Estimated by a model fitted to DFT

hexagonal La2O3, C replacing a La atom paired with an extra, interstitial Be atom / ML-estimated HSE06 (remark: shallow levels aren't counted) / depth of the -3/-5 level below the CBM 0.6 eV
α-Al2O3 (R-3c), Se-on-O substitution and Ti occupying one Al site on neighbouring sites / surrogate HSE06 (remark: shallow levels aren't counted) / CBM-referenced depth of ε(+2/+1) 6.85 eV
monoclinic HfO2 (P21/c), S on O's site next to interstitial C / ML-estimated HSE06 (remark: shallow levels aren't counted) / charge transition level (+6/+4) below the conduction band minimum 4.64 eV
zinc-blende GaP, complex of Li at a site normally held by Ga and the P vacancy at nearest-neighbour separation / estimated HSE06 (remark: shallow levels aren't counted) / transition level below conduction band (-1/-2) 0.36 eV